triclinic C$_6$H$_5$FN$_2$O$_2$ [#2] / ML-r2SCAN+SOC / spin-splitting parameter α of the valence band: 0.000 eV Å
triclinic Pb$_2$HfGeS$_5$ [#2] / ML-r2SCAN meta-GGA / hole effective mass along the c axis: 0.8 m₀